amorphous Ge₀.₃₈Te₀.₁₆Se₀.₃₅S₀.₁₁ / ML-r²SCAN+D3 (remark: a learned potential made the glass) / estimated energy gap excluding band tails: 1.36 eV
TiN(001) on Na2O(110) (antifluorite structure) / ML-r²SCAN+rVV10 (remark: this method failed a lab check) / W_sep: 1.18 J m-2
C₁₄H₄Br₁₀ in P1̄, #2 / ML-r²SCAN+rVV10 / estimated band gap: 2.91 eV
Mn₃Y₂LaO₁₅ in P2₁/c, #14 / ML-DFT (r2SCAN) / effective mass of a hole (m*_h): 11.4 m₀